Surrogate-model predictions for possibly hypothetical materials (not calculations)

ML-r2SCAN run on ScNiB in Pnma finished: vibrational contribution to the free energy at 600 K = -64 meV atom⁻¹
ML-r2SCAN shifted to the HSE06 gap run on Ba2Ni2AlF11 in P32 finished: photon energy at which the direct absorption coefficient reaches 1 μm⁻¹ = 6.67 eV
ML-r2SCAN+rVV10 and r2SCAN run on Au2CuVS4 in Fddd finished: total infrared intensity = 761 km/mol
ML-r2SCAN+rVV10 run on LaZrS3 in Cmcm finished: solar energy absorption of an opaque layer = 69.1 %
ML-r2SCAN+rVV10 shifted to the HSE06 gap run on LiCd2InSe4 in I-4 finished: ordinary refractive index at 589 nm = 2.66
ML-r2SCAN run on Y3GaSe3S8 in I4/mmm finished: product of electrical resistivity ρ and carrier mean free path λ = 32.5 ×10⁻¹⁶ Ω m²
ML-r2SCAN run on LaMg5Ga3CoNi in P1 finished: product of electrical resistivity ρ and carrier mean free path λ = 32.1 ×10⁻¹⁶ Ω m²
ML-r2SCAN run on AcNpTaN4 in I-4m2 finished: mass density = 11.0 g/cm3